# Estimates from a network trained on simulations for materials that may not exist (not simulated directly)

formula & functional & result \\
\hline
hexagonal CuI(10-10) on a Ba3V2O8(01-15) substrate & ML-r2SCAN+rVV10 with HSE06 band edges & band offset VBM(CuI) − VBM(Ba3V2O8) 2.95 eV \\
Na2O(111) on a NaLuS2(0001) substrate & ML-r2SCAN+rVV10 with HSE06 band edges & band offset VBM(Na2O) − VBM(NaLuS2) 0.24 eV \\
BiO2(100) on a cubic C(110) substrate & ML-r2SCAN+rVV10 with HSE06 band edges & band offset VBM(BiO2) − VBM(C) 0.79 eV \\
AlAs(110) on a LiCoO2(0001) substrate & ML-r2SCAN+rVV10 with HSE06 band edges & band offset VBM(AlAs) − VBM(LiCoO2) -0.04 eV \\